Output of a DFT surrogate for possibly hypothetical materials:

Task: estimate the ML-r2SCAN meta-GGA result for trigonal Ga2Ir2Si (space group #164).
Answer: estimated band gap 0.00 eV

Q: What does ML-r2SCAN meta-GGA give for monoclinic ZrSi5N8 (space group #12)?
A: The estimated band gap is 2.22 eV.

Task: estimate the ML-r2SCAN meta-GGA result for orthorhombic Ga2AgLa6 (space group #71).
Answer: estimated band gap 0.00 eV

Q: What does ML-r2SCAN meta-GGA give for tetragonal PtPdIr (space group #129)?
A: The estimated band gap is 0.00 eV.